Estimates, from a fitted model

For each compound: ML-estimated Debye characteristic temperature [K]; ML-estimated enthalpy of formation [eV/atom]; ML-estimated Young's modulus [GPa]; ML-estimated thermal conductivity [W/(m K)]
Hg$_{4}$Cu 100 0.02 30.9 26
FCo2Al9 500 -0.58 160 17
InAl$_{0.4}$Ga$_{0.6}$P$_{2}$ 370 -0.48 104 8
Y$_{2}$Re$_{3}$Si$_{5}$ (space group P4/mnc, tetragonal) 370 -0.63 232 5.4
Co$_{2}$Cr$_{0.22}$Ti$_{0.78}$Al (space group Pm$\bar{3}$m, cubic) 500 -0.49 234 21
Sn$_{0.8}$Te$_{0.2}$Pb$_{0.2}$Se$_{0.8}$ 200 -0.41 55 0.67
Fe$_{0.23}$Ni$_{0.77}$ (space group Fm$\bar{3}$m, cubic) 460 -0.10 222 130
Ni$_{7}$Nb$_{3}$ 400 -0.28 224 42
SmRu$_{9}$Ge$_{4}$ 350 -0.26 227 5.8
NaCoSi 350 -0.25 78 18
FeGa2.41Al0.59 410 -0.23 175 4.3
LuNiGe 300 -0.83 162 16
MgInTeAs 220 -0.62 48.8 4.4
TiSnRh2 (space group Fm-3m) 340 -0.77 204 6.4
SrCo$_{0.95}$Ni$_{1.05}$As$_{2}$ 250 -0.65 84 14
Zr4VS8 330 -1.73 94 2.2
Br$_{4}$N 120 0.21 11.9 1.1
LaMnSb 230 -0.84 79 2.0
Dy3Si4Ge6 340 -0.45 124 22
PtTe13 170 -0.04 46.2 1.0
PtGe$_{4}$ 300 -0.22 132 14
LiCeAl$_{2}$ 330 -0.37 86 17
Ce$_{3}$V 150 -0.01 38.6 4.9
Ag0.85Zr0.15 240 -0.07 106 25
La$_{2}$Pd$_{16.32}$Pt$_{0.68}$ 260 -0.35 136 32
Ce$_{5}$Sb$_{3}$ 200 -1.06 76 1.7
LaNbCrO 280 -1.35 116 4.1
SrPdSb 220 -0.96 69 20
Cd2Si (space group Fm-3m) 270 0.03 82 10
MoTe$_{0.8}$Se$_{1.2}$ 230 -0.58 76 16
Fe2.92Ge1.02Se0.3Te1.7 220 -0.18 63 3.9
Nd(GaSc)$_{2}$ (space group P4/nmm, tetragonal) 300 -0.64 99 7.0